# Surrogate-model predictions for possibly hypothetical materials

According to ML-r²SCANh, BaO₂Tl₂ (R-3m, No. 166) has a formation energy per atom of -1.56 eV/atom.
At the ML-DFT-r2SCAN level, Bi₄Ca₂IrPd₃ (P-4m2, No. 115) shows a formation energy per atom of -0.45 eV/atom.
According to ML-DFT-r2SCAN, Fe₂Mn₈V₉ (R3, No. 146) has a formation energy per atom of -0.12 eV/atom.
According to ML-DFT-r2SCAN, ScV2Ga4 (I4/mmm) has a formation energy per atom of -0.47 eV/atom.
According to ML-DFT-r2SCAN, Hf₄Na₉ (P6₃/mmc, No. 194) has a formation energy per atom of 0.18 eV/atom.
According to ML-DFT-r2SCAN, Ba₂Pd₅Si₄ (C2/m, No. 12) has a formation energy per atom of -0.70 eV/atom.
According to ML-DFT-r2SCAN, BaGaHoIr₃Sb (P2₁/m, No. 11) has a formation energy per atom of -0.73 eV/atom.
At the ML-r²SCAN+U level, Fe₆MnO₃₂P₈Tl₉ (Pm, No. 6) shows a formation energy per atom of -2.01 eV/atom.